Estimates, from a fitted model

For each compound: ML-estimated nanoindentation hardness [GPa]; ML-estimated formation enthalpy [eV/atom]; ML-estimated thermal conductivity [W/(m K)]; ML-estimated Debye temperature Θ_D [kelvins]; ML-estimated melting point [kelvin]
CrCoCu: 2.89 0.09 27 440 1400
SrGa0.37N0.63Ge: 4.50 -0.68 3.6 300 1300
CeN0.9Sb0.1: 12.5 -1.71 4.6 350 2400
PbBi₂O₂S₂: 1.15 -0.85 0.9 200 1100
Al₀.₇₆₃₂Pd₀.₀₈₄₈Ge₀.₁₆₄Ni₀.₉₈₈: 3.87 -0.57 28 390 1500
N₄OsSc₃: 16.6 -1.52 12 550 2300
Cmmm AlCoMnB₂: 10.2 -0.40 15 660 1600
SiVIr₂: 10.5 -0.56 9 330 2000
La₃Fe₂: 2.05 -0.01 1.7 160 910
SrPrCu0.85Au0.15S3: 2.75 -1.88 1.0 270 1500
TbTaSe₄: 2.07 -1.34 1.3 200 1600
Zr₄Sb₅: 4.76 -0.83 5.1 290 1800
Al2Be3Ge6O18: 11.4 -2.46 7.6 600 1800
Cr3O4: 21.9 -2.34 12 670 2400
LiClO3: 1.62 -0.78 1.7 350 500
FeCrNiO: 4.62 -0.77 12 380 1500